Estimated by a model fitted to DFT

Crystal & Method & Remark & Work of separation [J/m²] \\
\hline
Fm-3m Ag(100) on Fm-3m YSe(100) & ML-predicted r2SCAN+rVV10 & - & 1.3 \\
Ti$_2$AlN (10$\bar{1}$0)/CuInO$_2$ (01$\bar{1}$2) interface & ML-predicted r2SCAN+rVV10 & this method failed a lab check: work of separation & 1.4 \\
TiSi$_2$ (010) (Fddd)/MnSb (10$\bar{1}$0) interface & ML-predicted r2SCAN+rVV10 & - & 1.9 \\
Ni$_3$C (01$\bar{1}$2)/NiAl (110) interface & ML-predicted r2SCAN+rVV10 & - & 4 \\